Estimates from a network trained on simulations for materials that may not exist (not simulated directly)

ML-r2SCAN+rVV10 run on amorphous Cu56Nb29B15 oxide (remark: a learned potential made the glass) finished: formation energy = -2.05 eV/atom
ML-r2SCAN+rVV10 run on amorphous 39.9Al2O3·32.2SiO2·28ZrO2 (remark: a learned potential made the glass) finished: Young's modulus = 123 GPa
ML-r2SCAN+rVV10 run on HfBiSiAs (No. 129), (111) surface plane finished: work function = 4.31 eV
ML-DFT-r2SCAN run on N5InSb2 (No. 115) finished: bulk modulus = 83 GPa
ML-DFT-HSE06 run on Ca3GeSe2S2 (No. 31) finished: energy of formation = -1.75 eV/atom
ML-r2SCAN+rVV10, from the Fermi surface run on RbMoO3 (No. 221) finished: mean plasma frequency = 4.77 eV
ML-DFT-r2SCAN run on Zr3Ta/a-HfSiO4 (remark: a learned potential made the glass; this method failed a lab check) finished: effective work function = 3.95 eV
ML-DFT-r2SCAN run on Gd2Co3Ge5 (No. 25) finished: shear modulus = 60 GPa
ML-DFT-r2SCAN run on La7Cu3Bi12Pb2S32 (R3m) finished: shear modulus = 21.2 GPa
ML-r2SCAN+U run on RaGdCrO4 (No. 107) finished: mean electron mass = 0.89 m_e
ML-r2SCAN+rVV10 run on Ag2SnGeBr6 (No. 146) finished: hole mass = 1.01 m_e
ML-DFT-r2SCAN run on Ag2Ca2(CO3)3 (No. 160) finished: static permittivity = 9.0
ML-DFT-r2SCAN run on Hf3Sc20Si2Au5O5 (P-3m1) finished: plasma frequency = 1.65 eV
ML-DFT-r2SCAN run on BiGeTe3 (R-3) finished: mean electron mass = 0.121 m_e
ML-r2SCAN+rVV10 with HSE06 band edges run on Cd(0001) bonded to orthorhombic perovskite-structured LaInO3(100) finished: electron barrier = 1.29 eV
ML-r2SCAN+rVV10 run on Li7MgBi7S14O (P-1) finished: shear modulus = 26.2 GPa
ML-DFT-r2SCAN run on Au3Ag2Sb2 (No. 12) finished: plasma frequency = 5.26 eV
ML-r2SCAN+rVV10 run on PtNb2 (No. 164), (21-30) surface plane finished: work function = 4.25 eV
ML-DFT-r2SCAN run on Na3NpO3 (Cmcm) finished: mean electron mass = 0.58 m_e
ML-r2SCAN+rVV10 with HSE06 band edges run on MgHgCd2Se4 (No. 121), point defect La_Hg (remark: further charges may be stable) finished: transition level above valence band (+1/0) = 1.61 eV
ML-DFT-r2SCAN run on Ba3Ga5B3O10F10 (No. 14), (010) surface plane, from the bulk band edges finished: ionization energy = 7.59 eV
ML-DFT-r2SCAN run on GaN(10-10)/TiC interface finished: interface energy = 0.69 J/m²
ML-DFT-r2SCAN run on Sr3In4Sn2 (No. 12) finished: predicted band gap = 0.00 eV
ML-r2SCAN+rVV10 run on ZrSiS–WSi2N4 monolayer interface finished: unrelaxed work of separation = 0.32 J/m²